Estimates, from a fitted model

For each compound: ML-estimated Debye temperature [K]; ML-estimated highest phonon frequency [THz]; ML-estimated fusion temperature [kelvin]; ML-estimated coefficient of thermal conductivity [W/(m K)]
Pt$_9$Ir$_2$Hf 272 5.81 2061 26
InCu3Ru4O12 481 19.6 1458 6.3
Sc$_3$RhSe 287 8.35 1626 4.2
CdSi 266 9.67 770 24
Hf$_2$Sm$_2$O$_7$ pyrochlore 458 23.0 2614 1.9
GaBaN 263 18.7 1244 2.5
LiIn5 146 5.94 476 67
Eu7V3 149 4.93 960 1.6
La(SSn)2 232 8.22 1378 16
Pb$_4$Y$_4$In$_2$S$_{13}$ 242 9.67 1374 0.77
MgP$_3$CN$_7$ 584 62.8 1207 7.0
SnPtEr 252 5.87 1958 18
TiPBr 254 12.3 1176 4.5
EuAsRh$_3$ 239 7.65 1618 7.9
Y4MgRhCu3Pt15 277 7.95 1799 22
CeAgP2 295 9.05 1544 3.6
Ir$_3$Al$_2$Y 363 12.0 2308 26
EuSi$_2$Au$_{0.05}$Pd$_{1.95}$ 270 10.5 1665 20
tetragonal BaRu$_{1.92}$Os$_{0.08}$As$_2$ [I4/mmm, no. 139] 269 8.86 1667 14
ReNaSe$_3$ 172 8.16 995 1.2
TbH$_{14}$Ge$_2$S$_3$NO$_{14}$ 368 86.4 664 1.2
Ir0.58Ni0.0288Rh0.3312Te2 214 6.31 1407 6.3
CCo6Nb6 411 14.7 1695 3.5
Na$_{0.6}$NiTe$_{1.6}$O$_{0.4}$ 181 12.5 949 7.2